Rough figures, taken from calculations and perturbed at random

approximate HSE06 gives Si-site Al paired with Si-site Mg (AlSi–MgSi) in beta-silicon nitride a (-/0) level relative to the valence band maximum of 0.36 eV.